These calculated values have been blurred a little, so none is exact

wurtzite ZnO, Li_Zn substitution next to Mg on the Zn site | approximate HSE06 (remark: a level of Li_Zn(0) may be missing; Li_Zn probably holds its hole too weakly here) | binding energy with pair and constituents neutral 0.22 eV
α-quartz SiO2, first-neighbour pair formed by substitutional C on the O site and one K atom in an interstitial position | approximate HSE06 | binding energy of the +1 complex 0.02 eV
CaF2 (space group Fm-3m), extra F atom between lattice sites and an extra F atom between lattice sites on neighbouring sites | approximate HSE06 (remark: the host may rearrange around F_i(+1)) | binding energy of the +1 complex 0.44 eV
wurtzite GaN, one Si atom in place of a host Ga atom directly beside a single Fe atom replacing Ga | approximate HSE06 | binding energy (positive if they attract) (Fermi level at the valence band's top) 0.44 eV
bixbyite In2O3 (space group Ia-3), substitutional Mo on the In sublattice beside a Mg atom occupying an In site | approximate HSE06 | binding energy with the Fermi level at mid-gap 0.97 eV
HfZrO4 (space group Pc), nearest-neighbor pair of the O vacancy and substitutional C on the O sublattice, an ordered alloy | approximate HSE06 | complex binding energy, C_O(-2) + v_O(0) → C_O–v_O(-2) -0.01 eV
β-Ga2O3, S_O substitution next to a Sn_Ga substitution | approximate HSE06 | energy lowering upon pairing, S_O(0) + Sn_Ga(+1) → S_O–Sn_Ga(+1) -0.01 eV
alpha-Al2O3 (space group R-3c), C_O-H_i pair | approximate HSE06 (remark: the host may rearrange around C_O–H_i(-3)) | binding energy evaluated at the conduction band's bottom -0.4 eV
monoclinic ZrO2, La on Zr's site next to Mg on Zr's site | approximate HSE06 (remark: the host may rearrange around La_Zr–Mg_Zr(-1)) | E(-1/-3) − E_VBM 1.79 eV
3C-SiC (space group F-43m), single P atom replacing Si directly beside an interstitial H atom | approximate HSE06 | binding energy, neutral complex from neutral partners 1.31 eV
diamond cubic Si (space group Fd-3m), O interstitial beside a Si vacancy | approximate HSE06 | energy released by the reaction v_Si(0) + O_i(0) → v_Si–O_i(0) 1.87 eV
InGaZnO4 (space group P2/m), tungsten substituting for indium beside fluorine replacing an oxygen atom, an ordered alloy | approximate HSE06 (remark: F_O–W_In(+4) may not be converged; W_In(+3) may not be converged) | complex binding energy with E_F at the valence band's top -0.98 eV
β-Si3N4, nearest-neighbor pair of a titanium atom occupying a silicon site and a Mg_Si substitution | approximate HSE06 (remark: some electrons of Mg_Si–Ti_Si(-3) may be the host's own) | pair binding energy for a Fermi level at the conduction band's bottom -1.41 eV
baddeleyite-type HfO2, Ta substituting for Hf paired with a H atom at an interstitial site | approximate HSE06 | binding energy (positive if they attract) (Ta_Hf(+1) + H_i(-1) → Ta_Hf–H_i(0)) 0.59 eV
diamond, Al on C's site next to interstitial H | approximate HSE06 | binding energy of the pair in charge state 0 2.76 eV
WS2 (space group P63/mmc), Ge(i), q = 0, bulk 2H | approximate HSE06 (remark: r2SCAN's barrier changed by -0.12 eV from the smaller supercell to the larger, so it may not be converged in the cell's size) | activation energy for migration (within the (0 0 1) plane) 0.22 eV